Estimates, from a fitted model

Columns: ML-estimated bulk modulus [GPa]; ML-estimated energy of formation [eV per atom]; ML-estimated Debye temperature θ_D [K]; ML-estimated thermal conductivity [W/mK]
cesium selenide | 14, -1.32, 110, 0.78
PrAs$_5$C$_{0.15}$N$_{7.85}$ | 78, -0.03, 370, 4.79
SrGaNi$_4$ | 110, -0.28, 320, 18.8
CuH$_3$ClC | 17, -0.27, 270, 1.36
Zn$_2$Mo$_3$C$_{0.67}$N$_{0.33}$ | 200, -0.14, 390, 11.7
RbKRhC$_2$ | 34, -0.03, 220, 2.82
LiIn2I7 | 12, -0.76, 110, 0.465
VFeCoGe | 200, -0.31, 380, 6.5
SrNiGe$_3$ | 77, -0.48, 320, 28.6
NbHg | 130, 0.06, 260, 32.2
Na$_5$Tb$_4$Mn$_4$O$_{16}$F | 120, -2.71, 480, 2.27
CaSn$_2$Bi$_2$ | 44, -0.39, 160, 14.6
CaZr$_5$ScN$_{12}$ | 190, -1.48, 590, 5.3
YInO4 | 170, -2.47, 470, 3.18
YbAg$_{1.3}$Ni$_{0.7}$ | 76, -0.25, 190, 30.9
Ba$_{0.42}$Ni$_4$Sb$_{9.74}$Sn$_{2.26}$ | 78, -0.25, 250, 12.6
Ba$_2$Mn$_6$P$_5$ | 61, -0.85, 350, 3.07
CaCo$_5$ | 120, -0.02, 370, 25.9
Zn$_{0.74}$Pt$_{0.027}$Fe$_{0.153}$Mg$_{0.08}$Ga$_{1.99}$S$_4$ | 55, -0.96, 320, 2.92
Fd$\bar{3}$m ZrSb$_{0.02}$Zn$_{1.98}$ | 110, -0.40, 340, 18.2
HfFe$_2$O$_5$ | 180, -2.45, 500, 5.9
Mn$_{0.8}$Fe$_{0.2}$CoGe | 140, -0.24, 390, 5.4
Mg2SrSi2O7 | 100, -3.29, 550, 2.34
Al$_{1.002}$Zn$_{0.0002}$Fe$_{0.0029}$HO$_2$ | 150, -2.60, 990, 11.0